These notes report only estimates from a machine-learned model of what the named methods would give, not calculations or measurements. Some random noise has been added.

Method: ML-predicted r2SCAN; property: segregation energy (best interface site versus semiconductor bulk, negative values favour pile-up); structure: a single Zn interstitial in the interfacial region of TaMoN/Si(001) (remark: an idealized interface); value: -1.78 eV.
With exchange and correlation described by ML-predicted HSE06, the pairwise binding energy for a complex of substitutional As on the O site and C on the Sc sublattice at nearest-neighbour separation in Sc2O3 (Ia-3) (remark: all defects neutral) is about 4.74 eV.
For a film of Cr(110) on Ni2Si(100) (Co2Si structure) with O at 2/3 monolayer coverage at the interface (remark: this method has passed no lab check, and failed one on pairs that react), we find the ML-predicted r2SCAN+rVV10 interfacial work of separation (both surfaces relaxed, impurity retained by the one that binds it more strongly) to be 1.12 J/m².
At the ML-predicted HSE06 level, the complex binding energy (sum of the two neutral formation energies minus that of the neutral pair) for Au occupying one Si site and an empty O lattice site in adjacent positions in the HfSiO4 lattice is 6.44 eV.
This section concerns an interface between Ca5Ge3 and Si(001) containing Mg on the Si sublattice (remark: an idealized interface), whose interface segregation energy (lowest-energy interface site minus semiconductor bulk site) in ML-predicted r2SCAN is about -2.4 eV.
For reference, the ML-predicted HSE06 binding energy (energy released when two neutral defects form a neutral pair) for one Br atom in place of a host O atom in the first coordination shell of a single Mg atom replacing Ti in rutile TiO2 is 4.05 eV.
Turning to Zn at an interstitial site in the first coordination shell of substitutional vanadium on the Ge site in SiGe, ordered as zinc blende (the real alloy is random), the ML-predicted HSE06 binding energy (separated minus paired, all defects neutral) amounts to 1.5 eV.
The binding energy that ML-predicted HSE06 assigns to a single Zn interstitial in the first coordination shell of the Co_i defect in GeO2 (P42/mnm) (remark: all defects neutral) is -0.4 eV.
Checked the ML-predicted HSE06 full dissociation energy (cost of separating the cluster into a vacancy and individual dopants, all neutral) for a vacancy with two As and one Mg on neighbouring lattice sites in silicon and got about 6.09 eV.
With exchange and correlation described by ML-predicted HSE06, the pair binding energy (energy of the isolated neutral defects minus that of the neutral pair) for the nearest-neighbour configuration of Se at a site normally held by Si and the Zr_i defect in SiGe, ordered as zinc blende (the real alloy is random) is 1.2 eV.
The short answer is that the ML-predicted r2SCAN dopant segregation energy (best interface site relative to the semiconductor interior, negative if the interface is preferred) for one F atom in an interstitial position at the interface between Hf3Si2 and Si(001) (remark: an idealized interface) is -0.7 eV.
The segregation energy (energy change on moving the dopant from inside the semiconductor to its most stable interface site) that ML-predicted r2SCAN assigns to the Al interstitial sitting between the amorphous Nb2O5 film and the Si(001) surface (remark: an idealized interface; a learned potential made the glass) is -3.1 eV.
The defect-pair binding energy (all species neutral, positive for attraction) that ML-predicted HSE06 assigns to B occupying one Si site as a nearest neighbour of substitutional Hf on the Ge site in SiGe, ordered as zinc blende (the real alloy is random) is 0.7 eV.
